Estimated by a model fitted to DFT

We ran surrogate HSE06 on a substitutional As impurity at the O site complexed with the O self-interstitial in hexagonal lanthanum sesquioxide [P-3m1] and found that its binding energy (positive if they attract) (Fermi level at mid-gap) is 1.64 eV. We ran estimated HSE06 on a substitutional Ge impurity at the Ga site complexed with an interstitial Cu atom in zinc-blende gallium monoarsenide [F-43m] (remark: shallow levels aren't counted) and found that its transition level below conduction band (+2/0) is 0.41 eV.